Surrogate-model predictions for materials that may not exist

ZrSi on diamond(111); ML-DFT-r2SCAN; interface energy per unit area: 3.11 J/m²
Y5Si3 on In2AsP(001); ML-DFT-r2SCAN; interface energy per unit area: -1.27 J/m²